Formula & Symmetry & Functional & Reflectance below the gap \\
\hline
NaGdMnO4 & P4/nmm & ML-DFT-HSE06 & 0.13 \\